Ga0.375Al0.625N/In0.0625Al0.1875Ga0.75N heterostructure grown on In0.3125Ga0.6875N(0001) | ML-HSE06+SOC (remark: this method failed a lab check) | hole barrier from Al0.625Ga0.375N into In0.0625Al0.1875Ga0.75N: -0.16 eV